HfO2 (210) (Pca2_1) with a tetragonal Ti5Si4 (001) overlayer; ML-r²SCAN+rVV10 with HSE06 band edges (remark: this method failed a lab check); n-type SBH 1.7 eV
trigonal CaMg2As2 (0001) with a cubic NiAl (111) overlayer; ML-r²SCAN+rVV10 with HSE06 band edges (remark: this method failed a lab check); n-type SBH 0.8 eV
rhombohedral KYS2 (10-14) with an orthorhombic Pt2Ge3 (100) overlayer; ML-r²SCAN+rVV10 with HSE06 band edges (remark: this method failed a lab check); n-type SBH 1.1 eV
trigonal CaMg2Sb2 (0001) with a cubic YPd3 (111) overlayer; ML-r²SCAN+rVV10 with HSE06 band edges (remark: this method failed a lab check); n-type SBH 0.6 eV
tetragonal AgAlSe2 (110) with a hexagonal Co (0001) overlayer; ML-r²SCAN+rVV10 with HSE06 band edges (remark: this method failed a lab check); n-type SBH 0.5 eV
tetragonal Cu2ZnGeSe4 (001) with a tetragonal TiGa3 (001) overlayer; ML-r²SCAN+rVV10 with HSE06 band edges (remark: this method failed a lab check); n-type SBH 0.1 eV
orthorhombic Ag2BaSnS4 (010) with a cubic MgAu (100) overlayer; ML-r²SCAN+rVV10 with HSE06 band edges (remark: this method failed a lab check); n-type SBH 0.8 eV
I4/mmm ZrH2(101) on R-3m Ge4As2Te7(0001); ML-r²SCAN+rVV10 with HSE06 band edges (remark: this method failed a lab check); n-type SBH 0.0 eV
cubic AlP (110) with a hexagonal MnAs (10-10) overlayer; ML-r²SCAN+rVV10 with HSE06 band edges (remark: this method failed a lab check); n-type SBH 0.7 eV
tetragonal CuInTe2 (110) with a cubic Ni (110) overlayer; ML-r²SCAN+rVV10 with HSE06 band edges (remark: this method failed a lab check); n-type SBH 0.3 eV
cubic ZnSe2 (100) with a hexagonal C (0001) overlayer; ML-r²SCAN+rVV10 with HSE06 band edges (remark: this method failed a lab check); n-type SBH 0.7 eV
cubic BaSnO3 (110) with a cubic YH2 (111) overlayer; ML-r²SCAN+rVV10 with HSE06 band edges (remark: this method failed a lab check); n-type SBH -0.7 eV